Estimated by a model fitted to DFT

At the ML-HSE06 level, Ca on Hf's site next to interstitial Li in polar orthorhombic HfO2 shows a binding energy in the neutral charge state of 4.77 eV.